Estimates from a network trained on simulations for possibly hypothetical materials (not calculations).

At the ML-HSE06+SOC level, Al0.6875Ga0.3125As0.875P0.125/AlAs1−xSbx (x = 0.9375), pseudomorphic on InP(110) (remark: this method failed a lab check) shows a CBO (AlAs0.0625Sb0.9375 relative to Al0.6875Ga0.3125As0.875P0.125) of 0.10 eV.
At the ML-HSE06+SOC level, AlxGa1−xAs (x = 0.625)/Al0.8125Ga0.1875As0.75Sb0.25, pseudomorphic on MgS0.9375Te0.0625(001) (remark: this method failed a lab check) shows a CBO (Al0.8125Ga0.1875As0.75Sb0.25 relative to Al0.625Ga0.375As) of -0.15 eV.